Properties predicted by machine learning for known or invented materials

| Compound | Space group | Functional | CBM effective mass [m_0] |
|---|---|---|---|
| Ba(SCN)2 | C2/m | ML-r2SCAN+rVV10 | 1.5 |
| Mg₃Ti₂ZrN₆ | C2/m, No. 12 | ML-r²SCAN | 0.5 |
| Mg(HF)(AsF6)2 | P21/c | ML-r²SCAN | 0.9 |
| TaSeO₅ | P1, No. 1 | ML-r²SCAN | 1.7 |
| Cs₂Li₂SiP₄O₁₄ | P1̄, No. 2 | ML-r²SCAN | 0.5 |
| AcSmScCoP₄O₁₆ | P3̄m1, No. 164 | ML-r²SCAN | 12 |
| Rb₃Ba₃NpNbO₁₀ | Cmc2₁, No. 36 | ML-r²SCAN | 19 |
| Mg₂Mn₃O₈ | R3m, No. 160 | ML-r²SCAN | 1.4 |
| AlFeS₄ | P2₁/c, No. 14 | ML-r2SCAN+U | 1.6 |
| Zn₄B₆O₁₂Se | Imm2, No. 44 | ML-r²SCAN | 0.5 |
| Li₂In₂GeS₆ | Cc, No. 9 | ML-r²SCAN | 0.4 |
| Ca5CrWN7 | P-6 | ML-r²SCAN | 3 |
| Zn₂Sc₂O₅ | P6₃/mmc, No. 194 | ML-r²SCAN | 0.5 |
| C₆H₆ZnINO₃ | P1̄, No. 2 | ML-r2SCAN+rVV10 | 9 |
| Li₂PbFeSe₂S₂ | R3, No. 146 | ML-r²SCAN | 1.2 |
| O2H12F6N2Si | P63/mmc | ML-r2SCAN+rVV10 | 0.6 |
| CaFe₂OF₅ | P2₁/c, No. 14 | ML-r2SCAN+U | 27 |
| Rb₇NaSi₈C | Cm, No. 8 | ML-r²SCAN | 1.0 |
| NbAlIn₃ClO₈ | Ia3̄, No. 206 | ML-r2SCAN+rVV10 | 0.5 |
| CuN₄H₁₂I₄ | C2/m, No. 12 | ML-r2SCAN+U+rVV10 | 7 |
| Cs₅AlSbAuSe₈ | Pc, No. 7 | ML-r2SCAN+rVV10 | 2.6 |
| RbBe₂Al₂O₄(AlO₃) | Pmn2₁, No. 31 | ML-r²SCAN | 0.5 |
| Na4Ti5O12 | Cm | ML-r²SCAN | 4 |
| C₁₈H₂₀N₄O₄ | Pc, No. 7 | ML-r2SCAN+rVV10 | 5 |